Estimated by a model fitted to DFT

{"formula": "wurtzite GaN", "case": "nearest-neighbor pair of an extra, interstitial Li atom and Ge substituting for Ga", "xc": "ML-HSE06", "remark": "shallow levels aren't counted", "thermodynamic charge transition level (+2/0) from the valence band [eV]": 3.19}
{"formula": "wurtzite AlN", "case": "Ba substituting for Al next to Ga at an Al site", "xc": "ML-HSE06", "energy released by the reaction Ba_Al(-1) + Ga_Al(0) → Ba_Al–Ga_Al(-1) [eV]": 0.01}
{"formula": "β-Ga2O3", "case": "complex of a single Mo atom replacing Ga and N substituting for O at nearest-neighbour separation", "xc": "ML-estimated HSE06", "binding energy for Mo_Ga(+1) + N_O(-1) → Mo_Ga–N_O(0) [eV]": 0.84}
{"formula": "zinc-blende SiGe", "sg": "F-43m", "case": "Ga substituting for Si paired with interstitial Mn, an ordered alloy", "xc": "ML-HSE06", "remark": "shallow levels aren't counted", "+1/0 charge-state transition energy above the VBM [eV]": 0.57}
{"formula": "zinc-blende AlAs", "sg": "F-43m", "case": "nearest-neighbour pair of C on the As sublattice and N at a site normally held by As", "xc": "estimated HSE06", "binding energy (positive if they attract) (C_As(-1) + N_As(0) → C_As–N_As(-1)) [eV]": -0.18}
{"formula": "SrTiO3", "sg": "I4/mcm", "case": "diffusing F interstitials, q = +1, tetragonal", "xc": "ML-HSE06", "migration barrier [eV]": 2.33}
{"formula": "zinc-blende InP", "sg": "F-43m", "case": "vacancy of In next to interstitial vanadium (V, which isn't a vacancy)", "xc": "ML-estimated HSE06", "remark": "shallow levels aren't counted", "trap level E_t − E_v (+1/0) [eV]": 0.09}
{"formula": "ZnSe", "sg": "F-43m", "case": "Br(i) in the -1 charge state, zinc-blende", "xc": "estimated r2SCAN", "rate-limiting migration barrier [eV]": 0.78}
{"formula": "Y3Al5O12", "case": "interstitial Sn atom carrying total charge +4, garnet", "xc": "estimated r2SCAN", "migration barrier [eV]": 1.6}
{"formula": "alpha-Al2O3", "sg": "R-3c", "case": "Ge on the Al site next to Nb on the Al site", "xc": "ML-HSE06", "complex binding energy with E_F at the conduction band's bottom [eV]": 0.05}
{"formula": "CaF2", "sg": "Fm-3m", "case": "As on Ca's site next to interstitial vanadium (V, which isn't a vacancy)", "xc": "estimated HSE06", "binding energy (positive if they attract) (between neutral defects) [eV]": 4.47}
{"formula": "bixbyite In2O3", "case": "P substituting for In next to an O vacancy", "xc": "ML-predicted HSE06", "reaction energy gain for P_In(+1) + v_O(+1) → P_In–v_O(+2) [eV]": 1.17}